SrPd9Ge4 (R-3, #148) / ML-DFT (r2SCAN) / estimated band gap: 0.00 eV